Values estimated by a neural network for materials that may not exist (not first-principles results):

V–CdSe(10-10) interface; ML-r2SCAN; γ_int: 0.17 J/m2
Ba3Ca2As2Te2 [R-3m], neutral Te vacancy, Te-rich; ML-r²SCAN+rVV10; E_f: 4.53 eV
MgInGa14 [Amm2]; ML-r2SCAN; predicted VBM–CBM gap: 0.00 eV
AlSb0.125As0.875/Ga0.625In0.375As, (001) orientation, at the in-plane lattice constant of InP; ML-HSE06 with spin–orbit coupling (remark: this method failed a lab check); valence band offset of AlAs0.875Sb0.125 with respect to In0.375Ga0.625As: -0.30 eV
Ba2CBi [P1]; ML-r2SCAN; static dielectric constant ε0: 19.9
amorphous Mg–Si–O (22.4 at.% Mg, 18.4 at.% Si and 59.2 at.% O); an ML model of a learned potential; density: 2.67 g/cm³
NNd3Pb [No. 25]; ML-r²SCAN+rVV10 (remark: 4f levels left out); predicted VBM–CBM gap: 0.00 eV
F14Ru3S8 [No. 81]; ML-r²SCAN+rVV10; conduction-band effective mass: 16.7 m_0